Estimates for ideal, clean interfaces

orthorhombic CrB4(101) on cubic AlAs(100) by ML-r2SCAN+rVV10 (remark: this method failed a lab check: work of separation) => interface separation energy 1.85 J m⁻²
cubic Ta(110) on orthorhombic LiC(101) by ML-r2SCAN+rVV10 (remark: this method failed a lab check: work of separation) => interface separation energy 3.11 J m⁻²
Pt3Sn(111) on TaN-ended ε-TaN-type TaN(0001) by ML-r2SCAN+rVV10 (remark: this method has passed no lab check, and failed one on pairs that react) => work of interfacial separation per unit area 2.31 J m⁻²
P63/mmc C(0001) on R-3 SbI3(0001) by ML-r2SCAN+rVV10 (remark: this method failed a lab check: work of separation) => interface separation energy 0.25 J m⁻²
P63/mmc Cr2AlC(0001) on Cmce BaSiN2(010) by ML-r2SCAN+rVV10 (remark: this method failed a lab check: work of separation) => interface separation energy 0.86 J m⁻²
cubic ThSe(100) on cubic BaO(100) by ML-r2SCAN+rVV10 (remark: this method failed a lab check: work of separation) => interface separation energy 0.8 J m⁻²
cubic Au(110) on hexagonal BN(0001) by ML-r2SCAN+rVV10 (remark: this method failed a lab check: work of separation) => interface separation energy 0.51 J m⁻²
Fm-3m Al(100) on P6/mmm ZrB2(11-20) by ML-r2SCAN+rVV10 => interface separation energy 3.21 J m⁻²
Cmcm ZrSi(010) on Fm-3m Cs2ZrCl6(100) by ML-r2SCAN+rVV10 (remark: this method failed a lab check: work of separation) => interface separation energy 0.25 J m⁻²
hexagonal WC(10-10) on cubic GaSb(100) by ML-r2SCAN+rVV10 (remark: this method failed a lab check: work of separation) => interface separation energy 1.71 J m⁻²
I4/mmm TiGa3(101) on C2/c Nb2O5(111) by ML-r2SCAN+rVV10 (remark: this method failed a lab check: work of separation) => interface separation energy 1.21 J m⁻²
cubic TaN(100) on hexagonal MoC(10-10) by ML-r2SCAN+rVV10 => interface separation energy 4.55 J m⁻²
trigonal Ta2N(10-10) on cubic SrHg(110) by ML-r2SCAN+rVV10 => interface separation energy 2.19 J m⁻²
tetragonal AgLaOS(102) on monoclinic Gd3BiO3(100) by ML-r2SCAN+rVV10 => interface separation energy 1.4 J m⁻²
cubic LuMg(110) on hexagonal AuSn(0001) by ML-r2SCAN+rVV10 => interface separation energy 3.04 J m⁻²
rhombohedral HgIn(10-14) on cubic Ar(100) by ML-r2SCAN+rVV10 (remark: this method failed a lab check: work of separation) => interface separation energy 0.15 J m⁻²